A fitted model's guesses for known or invented materials (not simulated directly):

ML-BEEF-vdW, on RPBE's structures gives Zr2TiAl3(0001) [P63/mmc] a BEEF-vdW sulfur adsorption energy E_ads of -3.02 eV.
ML-RPBE gives Mg2NiCr3S8(10-14) [R-3m] a chlorine adsorption energy calculated with the RPBE functional of -0.36 eV.
ML-RPBE predicts that Fe9Te2(010) [Pbam] has an oxygen adsorption energy calculated with the RPBE functional of 0.44 eV.
an ML model of the study of adsorption in HSE06+D4 (starting from r2SCAN's structures) gives caesium phosphate(10-11) [P-3m1] a ΔE_ads of H (HSE06-D4) of 0.52 eV.
ML-DFT-r2SCAN gives Ti29S30(11-1) [Cm] an Ead of O using r²SCAN of -2.92 eV.
an ML model of the study of adsorption in HSE06 (starting from r2SCAN's structures) predicts that Cd2As5Pd5S2(010) [Pmn21] has a ΔE_ads(CO) at the HSE06 level of -0.52 eV.
ML-RPBE predicts that Pu2Ni2Pd(111) [P4/mbm] has an adsorption energy of OOH calculated with the RPBE functional of 2.25 eV.
an ML model of the study of adsorption in HSE06 (starting from r2SCAN's structures) predicts that Ca2Pd3Hf(11-20) [P-3m1] has a ΔE_ads(CO) at the HSE06 level of -1.51 eV.
ML-RPBE predicts that the (001) surface of Li2Pd3Cu3 [Pmmm] has a carbon adsorption energy calculated with the RPBE functional of 2.71 eV.
ML-DFT-r2SCAN predicts that MnFeSb(111) [F-43m] has an Ead of F using r²SCAN of -1.47 eV.
ML-DFT-r2SCAN gives cubic Sc3In(111) an Ead of H using r²SCAN of -1.29 eV.
an ML model of the study of adsorption in HSE06+D4 (starting from r2SCAN+rVV10's structures) predicts that the (010) surface of Y4NiCu3 [Pm] has a ΔE_ads of H (HSE06-D4) of -1.04 eV.